Estimated by a model fitted to DFT

monoclinic ZrO2 [P21/c], Ta on Zr's site next to interstitial N; ML-estimated hybrid DFT (HSE06); binding energy E_b for neutral defects (positive means attraction): 2.41 eV
alpha-Al2O3 [R-3c], Fe on Al's site next to Zn on Al's site; surrogate hybrid DFT (HSE06) (remark: shallow levels aren't counted); (0/+1) thermodynamic transition level above the valence band edge: 0.95 eV
α-quartz silicon dioxide, Sr incorporated on the Si sublattice paired with an O vacancy; surrogate hybrid DFT (HSE06) (remark: shallow levels aren't counted); (0/+1) thermodynamic transition level above the valence band edge: 2.28 eV
cuprite dicopper oxide, O vacancy paired with a Fe interstitial; ML-hybrid DFT (HSE06) (remark: shallow levels aren't counted); (+1/+2) thermodynamic transition level above the valence band edge: 0.66 eV
monoclinic hafnium dioxide, Ba incorporated on the Hf sublattice paired with Se incorporated on the O sublattice; ML-predicted hybrid DFT (HSE06) (remark: shallow levels aren't counted); (0/+2) thermodynamic transition level above the valence band edge: 2.06 eV
monoclinic gallia, Zn incorporated on the Ga sublattice paired with a N interstitial; ML-estimated hybrid DFT (HSE06); binding energy E_b for Fermi energy at mid-gap (positive means attraction): 0.77 eV
elemental silicon-I, Fe interstitial paired with an O interstitial; surrogate hybrid DFT (HSE06); binding energy E_b for Fermi energy at the valence band edge (positive means attraction): 0.44 eV
β-carborundum, P incorporated on the C sublattice paired with a Co interstitial; ML-estimated hybrid DFT (HSE06) (remark: shallow levels aren't counted); (+2/+3) thermodynamic transition level below the conduction band edge: 2.13 eV
AlAs [F-43m], Zr migration by the interstitial mechanism, zinc-blende, charge 0; ML-DFT (r2SCAN); migration barrier: 1.95 eV
HfZrO4 [Pc], Li on Zr's site next to interstitial Li, an ordered alloy; surrogate hybrid DFT (HSE06); binding energy E_b for neutral defects (positive means attraction): 5.21 eV
hexagonal lanthanum(III) oxide [P-3m1], As incorporated on the O sublattice paired with Si incorporated on the O sublattice; surrogate hybrid DFT (HSE06); binding energy E_b for As_O^+1 + Si_O^+6 → (As_O-Si_O)^+7 (positive means attraction): 0.71 eV
wurtzite aluminium nitride, Hf incorporated on the Al sublattice paired with K incorporated on the Al sublattice; ML-hybrid DFT (HSE06); binding energy E_b for Hf_Al^+1 + K_Al^+1 → (Hf_Al-K_Al)^+2 (positive means attraction): -0.01 eV
indium(III) phosphide [F-43m], migration of the Sr_In–V_In pair, zinc-blende, 4- charge state; ML-DFT (r2SCAN); migration barrier: 2.01 eV
diamond (carbon), native C interstitial paired with a N interstitial; ML-predicted hybrid DFT (HSE06) (remark: shallow levels aren't counted); (-1/0) thermodynamic transition level above the valence band edge: 3.65 eV
zincite (zinc(II) oxide), C incorporated on the O sublattice paired with N incorporated on the O sublattice; surrogate hybrid DFT (HSE06); binding energy E_b for neutral defects (positive means attraction): 1.03 eV
wurtzite GaN [P63mc], C on N's site next to Na on Ga's site; surrogate hybrid DFT (HSE06); binding energy E_b for C_N^-1 + Na_Ga^-2 → (C_N-Na_Ga)^-3 (positive means attraction): -1.82 eV
rutile stannic oxide, Cu incorporated on the Sn sublattice paired with Si incorporated on the Sn sublattice; estimated hybrid DFT (HSE06); binding energy E_b for Cu_Sn^-3 + Si_Sn^0 → (Cu_Sn-Si_Sn)^-3 (positive means attraction): 0.4 eV
c-indium sesquioxide, Fe incorporated on the In sublattice paired with an In vacancy; ML-estimated hybrid DFT (HSE06) (remark: shallow levels aren't counted); (-3/0) thermodynamic transition level above the valence band edge: 2.17 eV
cubic scandium(III) oxide, Na incorporated on the Sc sublattice paired with a Cr interstitial; ML-predicted hybrid DFT (HSE06) (remark: shallow levels aren't counted); (-1/0) thermodynamic transition level above the valence band edge: 3.63 eV
α-germanium, substitutional Be impurity paired with a Ni interstitial; ML-estimated hybrid DFT (HSE06); binding energy E_b for Be_Ge^-2 + Ni_i^0 + 2 h⁺ → (Be_Ge-Ni_i)^0 (positive means attraction): 0.76 eV